Estimated by a model fitted to DFT

ML-estimated r2SCAN+rVV10 run on Pnma NiGe(011) on R-3m RbPrSe2(10-11) (remark: this method failed a lab check: work of separation) finished: W_sep = 0.7 J/m²
ML-estimated r2SCAN+rVV10 run on Cu(111) (Fm-3m)/Nb4AlC3(0001) (P6_3/mmc) interface finished: W_sep = 4.1 J/m²
ML-estimated r2SCAN+rVV10 run on Im-3m Fe(110) on C2/c BiVO4(010) (remark: this method failed a lab check: work of separation) finished: W_sep = 1.8 J/m²
ML-estimated r2SCAN+rVV10 run on I4/mmm MoSi2(001) on Fm-3m LaMg3(100) finished: W_sep = 2.6 J/m²
ML-estimated r2SCAN+rVV10 run on P63/mmc Ti(0001) on Pbca HfO2(011) (remark: this method failed a lab check: work of separation) finished: W_sep = 2.7 J/m²
ML-estimated r2SCAN+rVV10 run on TlF(100) (Pbcm)/HfO2(010) (Pbca) interface finished: W_sep = 0.6 J/m²
ML-estimated r2SCAN+rVV10 run on Pnnm NiSb2(010) on Fm-3m HoS(100) finished: W_sep = 1.2 J/m²
ML-estimated r2SCAN+rVV10 run on V2AlC(0001) (P6_3/mmc)/YCu5(0001) (P6/mmm) interface finished: W_sep = 4.5 J/m²
ML-estimated r2SCAN+rVV10 run on CsBr(110) (Pm-3m)/LaOCl(001) (P4/nmm) interface finished: W_sep = 0.2 J/m²
ML-estimated r2SCAN+rVV10 run on I4/mcm Mo2B(001) on P-4m2 CdZnTe2(001) [zincblende (100)] (remark: this method failed a lab check: work of separation) finished: W_sep = 2.3 J/m²
ML-estimated r2SCAN+rVV10 run on KLaO2(10-14) (R-3m)/BaI2(100) (Pnma) interface finished: W_sep = 0.3 J/m²
ML-estimated r2SCAN+rVV10 run on ZrTe(10-11) (P-6m2)/Ba2Nb5O9(001) (P4/mmm) interface finished: W_sep = 1.7 J/m²
ML-estimated r2SCAN+rVV10 run on Pm-3m ScRh3(110) on Fm-3m Ca(111) finished: W_sep = 2.9 J/m²
ML-estimated r2SCAN+rVV10 run on TiAl(110) (P4/mmm)/LaPb3(100) (Pm-3m) interface finished: W_sep = 1.8 J/m²
ML-estimated r2SCAN+rVV10 run on LaScO3(100) covered by La(001) (remark: this method failed a lab check: a work of adhesion's change between two substrates) finished: W_sep = 1.4 J/m²
ML-estimated r2SCAN+rVV10 run on BaO(100) (Fm-3m)/InGaAs2(001) (P-4m2) [zincblende (100)] interface finished: W_sep = 0.8 J/m²
ML-estimated r2SCAN+rVV10 run on Cu2ZnSiTe4(001) (I-42m)/LiBr(100) (Fm-3m) interface finished: W_sep = 0.3 J/m²
ML-estimated r2SCAN+rVV10 run on PdCoO2(0001) (R-3m)/LaGa2(0001) (P6/mmm) interface finished: W_sep = 5.2 J/m²
ML-estimated r2SCAN+rVV10 run on Co2Si(100) (Pnma)/Mo3Ga(110) (Pm-3n) interface finished: W_sep = 5.4 J/m²
ML-estimated r2SCAN+rVV10 run on CoGe2(111) (Cmce)/Ga(100) (Cmce) interface finished: W_sep = 1.7 J/m²
ML-estimated r2SCAN+rVV10 run on Hf2Ge(101) (I4/mcm)/CdS(10-10) (P6_3mc) interface (remark: this method failed a lab check: work of separation) finished: W_sep = 1.6 J/m²
ML-estimated r2SCAN+rVV10 run on F-43m GaN(100) on P42/mnm CoF2(100) finished: W_sep = 2.1 J/m²
ML-estimated r2SCAN+rVV10 run on Pnma PrScO3(100) on P4mm BaTiO3(110) finished: W_sep = 2.8 J/m²
ML-estimated r2SCAN+rVV10 run on LaMg3(100) (Fm-3m)/HfC(100) (Fm-3m) interface finished: W_sep = 2.2 J/m²
ML-estimated r2SCAN+rVV10 run on Se(10-10) (P3_121)/LaOBr(001) (P4/nmm) interface finished: W_sep = 0.2 J/m²
ML-estimated r2SCAN+rVV10 run on P63/mmc Pr(0001) on P63/mmc Dy(10-11) finished: W_sep = 2.2 J/m²
ML-estimated r2SCAN+rVV10 run on P4/mmm MnPd(110) on Immm V3B4(112) finished: W_sep = 3.5 J/m²
ML-estimated r2SCAN+rVV10 run on Ni5Ge3(110) (C2)/YSi2(10-11) (P6/mmm) interface finished: W_sep = 2.6 J/m²
ML-estimated r2SCAN+rVV10 run on rutile-structured GeO2(100) covered by Ni(001) (remark: this method failed a lab check: a work of adhesion's change between two substrates) finished: W_sep = 1.6 J/m²
ML-estimated r2SCAN+rVV10 run on InAs(111)A (F-43m)/SrMg2As2(0001) (P-3m1) interface finished: W_sep = 0.9 J/m²
ML-estimated r2SCAN+rVV10 run on Pd(111) (Fm-3m)/CaAgAs(10-10) (P-62m) interface (remark: this method failed a lab check: work of separation) finished: W_sep = 2.8 J/m²
ML-estimated r2SCAN+rVV10 run on Pt(110) (Fm-3m)/W2B(211) (I4/mcm) interface finished: W_sep = 5.3 J/m²